# A fitted model's guesses (not calculations)

monoclinic Hf3PdAu4 (No. 15); ML-r²SCAN; heat of formation -0.6 eV/atom
monoclinic Cs8(SH)4(SeH)3F (No. 6); ML-HSE; predicted band gap 3.8 eV
monoclinic Zn3Si4Ag3O10 (110) (No. 15); ML-r²SCAN; surface energy γ 0.8 J/m²
monoclinic hafnium oxide (HfO2) (No. 14), F_i, growth conditions giving the lowest defect formation energy; ML-r2SCAN with HSE06 band edges (remark: further charges may be stable); midgap formation energy 0.9 eV
monoclinic BaSi(AsO4)2 (No. 12), neutral V_As, As-rich conditions; ML-r²SCAN; E_f 8.8 eV
amorphous Ba80Hf14Si6 oxide; ML-r2SCAN+rVV10 (remark: a learned potential made the glass); mass density 5.8 g cm⁻³
rhombohedral Hf3Nb8GeTe4 (No. 166); ML-r²SCAN; shear elastic modulus 63 GPa
tetragonal CuAlSSe4 (100) (No. 82), from the bulk band edges; ML-r²SCAN; ionization potential 5.6 eV
calcium sulfide (100) (Fm-3m) on a Bi4Te3(01-15) (R-3m) substrate; ML-r2SCAN+rVV10 (remark: this method failed a lab check); work of separation W_sep 0.4 J/m²
rhombohedral Th3Ni3Bi4 (0001) (No. 160); ML-r²SCAN; surface energy γ 1.0 J/m²
β-Al0.5In0.25Ga1.25O3/β-Al1.25In0.5Ga0.25O3 heterojunction on β-In0.25Ga1.75O3(010); an ML model of a dielectric-dependent hybrid + SOC (remark: this method failed a lab check); electron barrier from β-Al0.5In0.25Ga1.25O3 into β-Al1.25In0.5Ga0.25O3 0.2 eV
cubic potassium metaantimonate (KSbO3) (No. 221), neutral V_Sb, Sb-rich conditions; ML-r2SCAN+U; E_f 10.3 eV
Hg0.0625Cd0.9375S/Al0.9375Ga0.0625As0.6875Sb0.3125 on In0.5Al0.5P(001); ML-HSE06 + SOC (remark: this method failed a lab check); hole barrier from Hg0.0625Cd0.9375S into Al0.9375Ga0.0625As0.6875Sb0.3125 -1.5 eV
amorphous Ge71Zn18Sb11 oxide; ML-r²SCAN (remark: a learned potential made the glass); static k value 8
triclinic La2MgWO6 (No. 2), neutral V_O, O-rich conditions; ML-r2SCAN+U; E_f 5.9 eV
gallium arsenide (110)–dinickel silicide interface; ML-r²SCAN; specific interface energy γ_i 1.4 J/m²
Zr2CoSb (P21/m); ML-r²SCAN; bulk modulus 117 GPa
triclinic C12H10PoN8 (No. 2); ML-r2SCAN+rVV10; hole effective mass m_p* 6 m_e
cubic KBaRhMoO6 (No. 216); ML-r²SCAN; static k value 33
monoclinic K2NbO2(PO4) (No. 14); ML-r²SCAN; heat of formation -2.6 eV/atom
FeCo3Ga4 (P4/mmm), (111) surface; ML-r²SCAN; E_vac − E_F 4.6 eV
cadmium selenide/In0.375Ga0.625As0.8125Sb0.1875 heterojunction on InAs(001); ML-HSE06 + SOC (remark: this method failed a lab check); electron barrier from CdSe into In0.375Ga0.625As0.8125Sb0.1875 -0.1 eV
P21/c ZrO2(11-1) on F-43m ZnTe(100); ML-r2SCAN+rVV10 (remark: this method failed a lab check); work of separation W_sep 0.6 J/m²
cubic Y3Mg3N (No. 227), neutral V_N, N-rich conditions; ML-r²SCAN; E_f 4.1 eV